Approximate values from a learned model for materials that may not exist (not simulated directly)

ML-DFT (PBEsol) run on BiRhY2 (P21/m), (10-1) face finished: WF = 3.5 eV
ML-r2SCAN meta-GGA run on La6C3TeS2 (C2/m), (11-2) surface finished: WF = 2.9 eV
ML-r2SCAN meta-GGA run on RuThAsO (P4/nmm), (102) face finished: WF = 3.4 eV
ML-r2SCAN meta-GGA run on CsCaZnAu2 (Cmcm), (010) surface finished: WF = 1.5 eV
ML-r2SCAN meta-GGA run on Zn21TiRb (I4/mmm), (101) face finished: WF = 3.6 eV
ML-r2SCAN meta-GGA run on Pt3Ag (Pm-3m), (110) face finished: WF = 5.1 eV
ML-DFT (PBEsol) run on SnZrHfC (P-3m1), (0001) face finished: WF = 4.7 eV
ML-r2SCAN+rVV10 run on CeAuSb2 (P4/nmm), (102) surface finished: WF = 4.0 eV